Compound  Symmetry  Functional  Estimated electronic band gap Eg with SOC included [eV]
InGe4H10S3N6  R-3m  ML-HSE06  2.4